- Ba3Al2ScO9 (space group P-3m1): ML-HSE06 hybrid DFT estimated band-gap energy 0.00 eV
- Na3Li6Mg2RuO9 (space group P-1): ML-HSE06 hybrid DFT estimated band-gap energy 2.97 eV
- KAlSn5 (space group P3_121): ML-HSE06 hybrid DFT estimated band-gap energy 0.73 eV
- BaSr3Cd4Te4Se4 (space group Pccn): ML-GW (G0W0@r²SCAN) estimated band-gap energy 2.55 eV
- Ga6SiS4 (space group Cmcm): ML-HSE06 hybrid DFT estimated band-gap energy 0.84 eV
- BaCrO(AsO4) (space group P212121): ML-HSE06 hybrid DFT estimated band-gap energy 3.91 eV
- Sb4Se5Cl2 (space group Pnma): ML-HSE06 hybrid DFT estimated band-gap energy 1.84 eV
- Cd2MoO4(TeO3) (space group P21): ML-GW (G0W0@r²SCAN) estimated band-gap energy 5.35 eV